A fitted model's guesses for known or invented materials (not calculations)

crystal & space group & case & theory & remark & result \\
\hline
triclinic Ba₉Tl₂MoRh₃Se₁₉ & P1 & - & ML-r2SCAN & - & electronic permittivity 9.2 \\
a-Si–B–C–N (9 at.% Si, 7 at.% B, 79 at.% C and 5 at.% N, ρ = 3.133 g/cm³) & - & - & ML-r2SCAN+rVV10 & a learned potential made the glass & Young's modulus 546 GPa \\
rhombohedral Sc₈C₃OSe₄ & R3̄m & - & ML-r2SCAN & without LO-TO splitting & highest zone-center phonon 553 cm-1 \\
FrLi2Mg2Cl7 & I4/mmm & - & ML-r2SCAN+rVV10 & - & hole mass 3.07 m_e \\
Ca₂N contact to single-layer SnS₂ & - & - & ML-r2SCAN+rVV10 & - & unrelaxed work of separation 2.87 J/m² \\
amorphous As14Ga26Se45Te15 & - & - & ML-r2SCAN & a learned potential made the glass & static dielectric constant 14.1 \\
monoclinic Ba₃La₃Ti₁₃W₄O₃₆ & C2/c & - & ML-r2SCAN+U & - & estimated band gap 0.61 eV \\
monoclinic Cs₄NiPtAs₄ & C2/m & - & ML-r2SCAN & - & electron effective mass 1.16 m_e \\
a-Si₀.₅₆Y₀.₃₁Al₀.₁₃O₁.₇₈ & - & - & an ML model of a learned potential & - & density 3.25 g/cm³ \\
monoclinic YGe₁₁Pd & C2/m & - & ML-r2SCAN & - & estimated band gap 0.00 eV \\
tetragonal Sr₂CaAlN₃ & P4/mmm & neutral N vacancy defect (VN), nitrogen chemical potential at its upper limit & ML-r2SCAN & - & formation energy 2.15 eV \\
monoclinic Sn₆Ge₁₃Te₁₃S₆ & P2₁/m & - & ML-r2SCAN and r2SCAN+rVV10 & - & electronic permittivity 21.5 \\